# Learned estimates of DFT results for known or invented materials

rhombohedral Y$_2$SeS$_2$ in R-3m, #166 by ML-r²SCAN+rVV10 and r²SCAN → maximum polar-mode LO frequency ω$_{LO}$ 340 1/cm
triclinic Na$_3$LiSn$_2$P$_4$O$_{14}$ in P-1, #2 by ML-r²SCAN → maximum polar-mode LO frequency ω$_{LO}$ 1229 1/cm
tetragonal ZnIn$_2$SiAs$_4$ in I-42m, #121 by ML-r²SCAN and r²SCAN+rVV10 → maximum polar-mode LO frequency ω$_{LO}$ 397 1/cm
cubic Sr$_4$Co$_6$O$_{12}$Se in I-43m, #217 by ML-r²SCAN → maximum polar-mode LO frequency ω$_{LO}$ 776 1/cm
stibivanite-2O (VSb$_2$O$_5$) by ML-r²SCAN+U and PBEsol+U → maximum polar-mode LO frequency ω$_{LO}$ 985 1/cm
monoclinic Li$_6$CdGe$_3$S$_{10}$ in Cm, #8 by ML-r²SCAN → maximum polar-mode LO frequency ω$_{LO}$ 488 1/cm
C8H18N4O5 in C2 by ML-r²SCAN+rVV10 and r²SCAN → maximum polar-mode LO frequency ω$_{LO}$ 3494 1/cm
CuZnPdO4 in Imma by ML-r²SCAN and HSE06 → maximum polar-mode LO frequency ω$_{LO}$ 667 1/cm
orthorhombic Bi$_2$SiS$_5$ in Pna2$_1$, #33 by ML-r²SCAN+rVV10 and r²SCAN → maximum polar-mode LO frequency ω$_{LO}$ 580 1/cm
monoclinic SrAg$_2$GeTe$_2$O$_2$ in C2, #5 by ML-r²SCAN+rVV10 and r²SCAN → maximum polar-mode LO frequency ω$_{LO}$ 701 1/cm
orthorhombic Gd$_5$Ag$_3$Sb$_2$Te$_{12}$ in Pbam, #55 by ML-r²SCAN+rVV10 and r²SCAN → maximum polar-mode LO frequency ω$_{LO}$ 173 1/cm
orthorhombic Sr$_2$ZnZrS$_5$ in Cmc2$_1$, #36 by ML-r²SCAN+rVV10 and r²SCAN → maximum polar-mode LO frequency ω$_{LO}$ 370 1/cm
rhombohedral Cd$_3$Ni$_5$O$_8$ in R-3m, #166 by ML-r²SCAN+U and HSE06 → maximum polar-mode LO frequency ω$_{LO}$ 548 1/cm
cubic ordered CdTe$_{0.75}$S$_{0.25}$ in P-43m, #215 by ML-r²SCAN and r²SCAN+rVV10 → maximum polar-mode LO frequency ω$_{LO}$ 262 1/cm
hexagonal Sr$_2$CaRe$_2$TcH$_{27}$ in P6$_3$/mmc, #194 by ML-r²SCAN → maximum polar-mode LO frequency ω$_{LO}$ 2207 1/cm
MgTiV5O14 in Pnnm by ML-r²SCAN+U and HSE06 → maximum polar-mode LO frequency ω$_{LO}$ 1052 1/cm
cesium cobalt tungsten oxide (Cs2CoWO4) in Cc by ML-r²SCAN+U and HSE06 → maximum polar-mode LO frequency ω$_{LO}$ 875 1/cm
BiInO3 in R3c by ML-r²SCAN → maximum polar-mode LO frequency ω$_{LO}$ 598 1/cm
orthorhombic Li$_{12}$Mg$_3$Zr$_6$N$_{14}$ in C222$_1$, #20 by ML-r²SCAN → maximum polar-mode LO frequency ω$_{LO}$ 766 1/cm
silver beryllium gallium sulfide (AgBe2GaS4) in Pmn21 by ML-r²SCAN → maximum polar-mode LO frequency ω$_{LO}$ 595 1/cm
RbKLi2S2 in P4mm by ML-r²SCAN and r²SCAN+rVV10 → maximum polar-mode LO frequency ω$_{LO}$ 424 1/cm
tetragonal Na$_5$Tb$_4$Ge$_4$O$_{16}$F in I-4, #82 by ML-r²SCAN → maximum polar-mode LO frequency ω$_{LO}$ 850 1/cm
YCuZn2Te4 in P21 by ML-r²SCAN → maximum polar-mode LO frequency ω$_{LO}$ 214 1/cm
trigonal Sr$_3$TeO$_2$ in P-3m1, #164 by ML-r²SCAN and r²SCAN+rVV10 → maximum polar-mode LO frequency ω$_{LO}$ 420 1/cm